Ba3TiIn3Ga3O14 (space group P21) / ML-r2SCAN / minimum lattice contribution to the thermal conductivity: 1.0 W/(m·K)
Hg5S12Zn7 (space group P21) / ML-r2SCAN / minimum lattice contribution to the thermal conductivity: 0.58 W/(m·K)
CaSnTe2 (space group P4/mmm) / ML-r2SCAN+rVV10 / minimum lattice contribution to the thermal conductivity: 0.46 W/(m·K)
Fe5Sb4 (space group Imm2) / ML-r2SCAN (remark: probably metallic, and in good metals electrons carry most of the heat) / minimum lattice contribution to the thermal conductivity: 0.70 W/(m·K)